Estimated by a model fitted to DFT

- CsCl-type TmTl(111) grown on cubic Ir(100): ML-predicted r2SCAN+rVV10 work of separation 4.14 J/m²